Estimates, from a fitted model

For each compound: ML-estimated a-axis lattice constant [Å]; ML-estimated atomic volume [Å³ per atom]; ML-estimated formation energy [eV/at.]
CaO9Ta2Zn3 (P-3m1): 5.51, 11.78, -2.7
Br5Hg2I4Rb5 (I4/mcm): 8.6, 40.5, -1.4
Y-Ag-Sn compound YAg2Sn2 (I4/mmm): 4.38, 22.7, -0.39
molybdenum nickel silicide (MoNiSi) (F-43m): 7.0, 12.65, -0.49
TlNi2Au (F-43m): 5.39, 15.05, 0.04
europium ruthenium silicide (EuRu2Si2) (I4/mmm): 4.14, 17.37, -0.8
KTaN2 (Fd-3m): 6.5, 17.69, -1.0
CGeSc (P-62m): 3.50, 14.41, -0.47
Tb2CrSb0.95Bi0.05O7 (Fd-3m): 10.1, 12.14, -2.9
Li0.9Na0.1NdEuH2O2 (I4/mmm): 3.79, 12.90, -2.1
Al0.172Ga1.548Si0.26S3 (P-3m1): 6.9, 21.5, -1.0
Ni8W (I4/mmm): 6.20, 11.30, -0.05
YSi2Ru4 (P42/mnm): 7.5, 15.15, -0.62
europium barium oxide (Eu0.8Ba0.2O) (Fm-3m): 5.73, 17.73, -3.1
cesium lanthanum oxide (CsLaO2) (R-3m): 3.67, 21.2, -2.9
lanthanum strontium cobalt oxide (La0.57Sr1.43CoO4) (I4/mmm): 4.14, 13.32, -2.6
barium gadolinium manganese sulfide (Ba5Gd8Mn4S21) (I4/m): 9.3, 23.9, -2.1
Hf0.98Zr0.02SiO4 (I4_1/amd): 6.7, 10.76, -3.6
Cu0.65In0.0183Ga0.5917Ge0.38S2 (I-42d): 5.45, 19.69, -0.65
lanthanum iridium silicide (LaIr4Si4) (P4_2/n): 8.0, 16.33, -0.9
HfMn0.4Al1.6 (P63/mmc): 6.5, 16.86, -0.44
ZnCuTe2 (P-42c): 5.66, 26.2, -0.34
Ag3FeKN6S6 (P312): 8.5, 19.61, 0.12
Nd-V-Bi compound Nd6VBi2 (P-62m): 8.7, 30.1, -0.53
BaO6Sr2Te (I4/m): 6.28, 15.40, -2.6
bismuth copper manganese oxide (BiCu1.11Mn5.89O12) (Im-3): 8.5, 10.53, -1.8
CeAl4Ge2Rh (P4/mmm): 4.17, 18.68, -0.67
Ti-Co-Al compound TiCoAl (F-43m): 6.3, 14.13, -0.47
Ce-Ni-Tl compound Ce2Ni5Tl2 (R-3m): 6.28, 17.32, -0.36
barium palladium titanium oxide (Ba2PdTiO6) (I4/m): 6.9, 13.37, -2.6
titanium antimonide (Ti2Sb) (I4/mmm): 3.97, 18.53, -0.57
Cs2BaMnV2O8 (P-3m1): 5.89, 17.34, -2.6